Estimated by a model fitted to DFT

With ML-predicted DFT-HSE06, we obtain for the Ni interstitial adjacent to Hf-site Nb (Ni_i–Nb_Hf) in monoclinic hafnium oxide (P21/c, #14) a binding energy (positive if they attract) (Nb_Hf(-1) + Ni_i(-2) → Nb_Hf–Ni_i(-3)) of 0.21 eV.